the Pnnm FeSe2(001)/Pnma BaCO3(001) interface was studied in ML-r2SCAN+rVV10 (remark: this method failed a lab check), where its work of separation equals 0.44 J/m².
Within ML-r2SCAN+rVV10, R-3 MgPSe3(0001) on P3121 AlPO4(0001) (remark: this method failed a lab check) is found to have a work of separation of 0.36 J/m².
the Cmcm Nb2B3(010)/P-4m2 AlInP2(001) [zincblende (100)] interface was studied in ML-r2SCAN+rVV10 (remark: this method failed a lab check), where its work of separation equals 2.71 J/m².
Within ML-r2SCAN+rVV10, the P21/m HfTe3(001)/Cmcm TaB(010) interface (remark: this method failed a lab check) is found to have a work of separation of 2.50 J/m².
Pm-3m CsBr(110) on R3m GeTe(11-20) was studied in ML-r2SCAN+rVV10 (remark: this method failed a lab check), where its work of separation equals 0.26 J/m².
the I-4 Cu2ZnGeTe4(001)/P21/c ZrO2(11-1) interface was studied in ML-r2SCAN+rVV10 (remark: this method failed a lab check), where its work of separation equals 0.66 J/m².
Within ML-r2SCAN+rVV10, the P2/c Lu2WO6(100)/P4/nmm WO3(001) interface (remark: this method failed a lab check) is found to have a work of separation of 0.84 J/m².
P63/mmc La(0001) on Fddd Sc2Se3(001) was studied in ML-r2SCAN+rVV10 (remark: this method failed a lab check), where its work of separation equals 1.63 J/m².